Surrogate-model predictions

bixbyite Y2O3, complex of gallium replacing an yttrium atom and substitutional zinc on the yttrium sublattice; ML-HSE06 (remark: shallow levels aren't counted); +1/0 ionization level above the VBM 1.05 eV
Al2O3, interstitial Cd atoms [0], corundum; ML-HSE06; migration barrier 1.36 eV
zinc-blende GaAs, F_i interstitial beside interstitial Cl; ML-HSE06 (remark: shallow levels aren't counted); thermodynamic charge transition level (0/-2) from the valence band 1.09 eV
Ge (Fd-3m), Mo hopping via vacancies, diamond-cubic, on Ge's site, paired with a vacancy of Ge, charge +1; surrogate r2SCAN; migration enthalpy 1.54 eV
wurtzite GaN, Cd occupying one Ga site immediately neighbouring the Ti_Ga substitutional defect; ML-estimated HSE06; binding energy for Cd_Ga(-1) + Ti_Ga(+1) → Cd_Ga–Ti_Ga(0) 0.66 eV
rock-salt MgO, 1NN complex of S substituting for O with substitutional Be on the Mg site; ML-HSE06; pair binding energy at total charge -1 1.05 eV
fluorite CaF2, H interstitial paired with the N_F substitutional defect at nearest-neighbour distance; ML-predicted HSE06 (remark: shallow levels aren't counted); thermodynamic +1/0 level above the valence band 2.53 eV
h-BN (P63/mmc), Si at a site normally held by B with F substituting for N as its nearest neighbour; ML-HSE06; fixed-charge binding energy for F_N(0) + Si_B(0) → F_N–Si_B(0) 2.46 eV
Sc2O3 (Ia-3), W(Sc) diffusing via V(Sc) carrying total charge 0, bixbyite; ML-estimated r2SCAN; rate-limiting migration barrier 3.05 eV
2H-MoS2, single Na interstitial directly beside a single Cl atom replacing S; ML-estimated HSE06 (remark: shallow levels aren't counted); ε(+1/0) referenced to the valence band edge 1.32 eV
LaAlO3 (R-3c), migration of interstitial H, rhombohedral, charge -1; estimated HSE06; long-range migration barrier 1.08 eV
TiO2, Cl_O–V_O complex in the +1 charge state, rutile; ML-estimated HSE06; energy barrier for diffusion (excluding formation) 2.58 eV
wurtzite AlN, Ca on Al's site next to La on Al's site; surrogate HSE06; charge-neutral pair binding energy 0.2 eV
zinc-blende ZnSe, nearest-neighbor pair of an extra, interstitial Cr atom and Cl on the Se site; estimated HSE06; binding energy (positive if they attract) (Cl_Se(+1) + Cr_i(+1) → Cl_Se–Cr_i(+2)) -0.29 eV
SiC (F-43m), migration of interstitial ruthenium, 3C, charge 0; surrogate r2SCAN; kinetic barrier to long-range diffusion 2.26 eV
monoclinic ZrO2, extra, interstitial nitrogen atom beside indium substituting for zirconium; ML-estimated HSE06 (remark: shallow levels aren't counted); -2/-3 level below the conduction band minimum 1.43 eV